# Predictions of a model fitted to DFT for materials that may not exist

ML-r2SCAN run on amorphous Si67Mg12Al11Sc10 oxynitride with 23% N (remark: a learned potential made the glass) finished: predicted band gap (tail states included) = 3.36 eV
ML-r2SCAN+rVV10 run on orthorhombic NbPdRb2Se4 (Fddd) finished: bulk modulus = 20.3 GPa
ML-HSE06 run on orthorhombic Al2Ra3F12 (Pnnm), F interstitial (remark: further charges may be stable) finished: trap level E_t − E_v (-/0) = 2.21 eV
ML-r2SCAN run on K2CaO2 (I4/mmm), (110) surface finished: ionisation energy = 2.91 eV